Estimates, from a fitted model

# ML-estimated bulk modulus B [GPa]; ML-estimated energy of formation [eV/atom]; ML-estimated volume per atom [Å³/atom]; ML-estimated melting point T_m [K]; ML-estimated θ_D [K]
AgSH | 26, -0.10, 16.46, 630, 170
Nb0.12Mo0.88B2 | 290, -0.45, 8.73, 2600, 780
KSbO2 | 28, -1.68, 19.14, 940, 240
Zn2In3 | 52, -0.04, 21.6, 470, 180
CeTiGa | 67, -0.51, 22.6, 1500, 260
Ru3Sb | 220, -0.01, 15.10, 1800, 310
AlTe | 28, -0.52, 29.4, 1200, 200
CuSnO3 | 90, -1.44, 11.75, 1700, 390
La2HfO5 | 130, -3.85, 15.89, 2700, 380
NbSc2LiO6 | 130, -3.33, 11.08, 2000, 560
LiNa3Ir2O6 | 90, -1.47, 10.87, 1200, 360
V2CrLiO7 | 70, -2.40, 11.82, 1300, 480
PPd | 140, -0.49, 15.45, 1200, 300
PtMoNiCo | 240, -0.13, 12.90, 1600, 380
MgCeAsO | 79, -2.29, 19.34, 2000, 340
Pd3EuSe4 | 90, -0.84, 20.8, 1300, 210
Pd0.95Pt0.05 | 200, -0.02, 14.86, 1800, 270
ZrAs3 | 100, -0.72, 19.31, 1500, 350
Mn1.61Ni1.39Sn | 110, -0.26, 14.85, 1400, 320
K3As0.2Fe1.8Se4 | 21, -0.97, 28.8, 980, 180
Zr2Al0.4Sn0.6C | 140, -0.87, 17.36, 2400, 460
NbVO5 | 80, -2.60, 15.02, 1500, 440
Fe2SiTe4 | 29, -0.21, 25.0, 1000, 180
Co71Si29 | 220, -0.37, 10.89, 1500, 480
FeSb2S | 74, -0.30, 20.4, 1100, 290
VGaO4 | 110, -2.29, 11.91, 1300, 510
AlNbCoC | 180, -0.43, 12.46, 1800, 550
Al3Ge | 74, -0.06, 17.67, 810, 380
Au0.19Pd0.81Te2 | 63, -0.27, 24.5, 980, 210
P4H4BrNO6 | 18, -1.37, 13.39, 480, 280
SnSi3S4 | 35, -0.58, 21.9, 990, 280
KInI0.74F1.26 | 22, -1.87, 26.7, 680, 160